crystal; symmetry; case; theory; remark; result
RbO(011) [Immm]/CaO2(001) [I4/mmm] heterointerface; -; -; ML-r²SCAN+rVV10 with HSE06 band edges; -; valence-band offset (RbO minus CaO2) 3.30 eV
Ca1 Mg5; Cmmm, no. 65; (100)-oriented surface; ML-r²SCAN+rVV10; -; workfunction 3.49 eV
Ge2 Pd1; Cmce, no. 64; (021)-oriented surface; ML-RPBE; -; nitrogen adsorption energy calculated with the RPBE functional 1.14 eV
InGaSb2(100) [P-4m2] [zincblende (110)]/Bi2O2Se(103) [I4/mmm] heterointerface; -; -; ML-r²SCAN+rVV10 with HSE06 band edges; -; valence-band offset (InGaSb2 minus Bi2O2Se) 1.35 eV
ordered ZnS0.25Se0.75; R3m, no. 160; Bi_Se defect, at the allowed chemical potentials that minimize its formation energy; ML-r²SCAN+rVV10 with HSE06 band edges; further charges may be stable; midgap formation energy 1.55 eV
InGaO3(10-10) [P63/mmc] on top of AlGaN2(010) [Pmc21] [wurtzite (10-10)]; -; -; ML-r²SCAN+rVV10; this method failed a lab check; work of separation 1.77 J/m²
Ba3 Mg1 O48 Sn16 Sr12; Fmm2, no. 42; -; ML-HSE; -; high-frequency dielectric constant ε_∞ 3.78
4H-SiC with an amorphous Be0.9Ge0.1O1.1 overlayer; -; -; ML-r²SCAN with hybrid band edges; "a learned potential made the glass; this method failed a lab check"; conduction band offset (CBO, Be0.9Ge0.1O1.1 minus 4H-SiC) 1.54 eV
Cu4 Nb5 Si4; I4/m, no. 87; -; ML-r²SCAN; -; ρ(300 K) 33.4 μΩ-cm
Co3 Sn2 Y1; P6/mmm, no. 191; -; ML-r²SCAN; -; predicted bandgap energy 0.00 eV
Na2 O6 Si2 Zn1; Fdd2, no. 43; V_Si defect, at the allowed chemical potentials that minimize its formation energy; ML-r²SCAN with HSE06 band edges; further charges may be stable; midgap formation energy 5.29 eV
SrS(100) [Fm-3m] on top of TmOI(001) [P4/nmm]; -; -; ML-r²SCAN+rVV10; this method failed a lab check; work of separation 0.29 J/m²
RbF(100) [Fm-3m] on top of AlInP2(112) [P-4m2] [zincblende (110)]; -; -; ML-r²SCAN+rVV10; this method failed a lab check; work of separation 0.36 J/m²
BaWO4(001) [I41/a]/HfSe2(0001) [P-3m1] heterointerface; -; -; ML-r²SCAN+rVV10 with HSE06 band edges; -; valence-band offset (BaWO4 minus HfSe2) -2.10 eV
Pm-3m LiTl(110) on C2/m MnPS3(001); -; -; ML-r²SCAN+rVV10; this method failed a lab check; work of separation 0.43 J/m²
La2Ti3VO10; I-4m2; (112) surface; ML-r²SCAN; -; surface energy σ 1.12 J/m²
Ni5Zn3Hf2; C2/m; -; ML-r²SCAN; -; bulk elastic modulus 165 GPa
ordered Sn0.5Si0.5Te2; P2/c, no. 13; -; ML-HSE; -; predicted bandgap energy 0.24 eV
Al3 C2 Mn6 Pb2 Si3 Y6; P63mc, no. 186; (11-20)-oriented surface; ML-r²SCAN; -; surface energy σ 1.43 J/m²
Au1 Cu4 Tb1; F-43m, no. 216; (110)-oriented surface; ML-r²SCAN; -; workfunction 4.11 eV
Cs2 F7 Np1; C2/c, no. 15; (001)-oriented surface, from the bulk band edges; ML-HSE; -; ionization potential (IP) 8.03 eV
Cl8 Sn1 Zn2; C2/m, no. 12; -; ML-r²SCAN+rVV10; -; hole effective mass 3.3 m_0
β-Al0.75In0.5Ga0.75O3/β-In0.5Ga1.5O3 on β-Ga2O3(−201); -; -; an ML model of a dielectric-dependent hybrid with spin–orbit coupling; this method failed a lab check; conduction-band offset (β-In0.5Ga1.5O3 minus β-Al0.75In0.5Ga0.75O3) -0.37 eV
orthorhombic perovskite TbRhO3; -; -; ML-r²SCAN; -; elastic shear modulus 76 GPa